1. Cr (Im-3m), dilute Cu solute: ML-r2SCAN meta-GGA solution energy relative to the elemental solute 0.90 eV
2. rhombohedral YOF(0001) on tetragonal Ba2ZnN2(101): ML-r2SCAN+rVV10 (remark: this method failed a lab check) work of separation 0.30 J m⁻²
3. rhombohedral La2Hf3Sc6Cu7 (0001) surface (No. 166): an ML model of the study of adsorption in HSE06+D4 (starting from r2SCAN's structures) H adsorption energy (HSE06+D4) -0.98 eV
4. Ra3Sr3Ti4As2O19 (P21): ML-r2SCAN meta-GGA formation energy -2.94 eV per atom
5. interface of In0.3125Ga0.6875As0.5625Sb0.4375 with Ga0.625In0.375As on a (110) GaAs substrate: ML-HSE06+SOC (remark: this method failed a lab check) conduction band offset ΔEc (positive if lower in In0.3125Ga0.6875As0.5625Sb0.4375) -0.09 eV
6. orthorhombic LaPdIn (100) surface (No. 62): ML-r2SCAN+rVV10 electron work function 2.70 eV
7. SrYMnReC4 (Pmm2): ML-r2SCAN meta-GGA estimated E_gap 0.00 eV
8. glassy Y31.6Ta6O62.4: ML-r2SCAN+rVV10 (remark: a learned potential made the glass) density ρ 5.80 g cm⁻³
9. trigonal Co9H7 (No. 162): ML-r2SCAN meta-GGA modulus of rigidity 107 GPa
10. monoclinic Mg5Au2Cd4 (No. 12): ML-r2SCAN meta-GGA formation energy -0.26 eV per atom
11. glassy Sn23.6Li13.4In3.7O59.3: ML-r2SCAN+rVV10 (remark: a learned potential made the glass) density ρ 5.78 g cm⁻³
12. orthorhombic ZrSi5Al6 (No. 65): ML-GGA-PBEsol electrical resistivity at 300 K 17.9 uOhm cm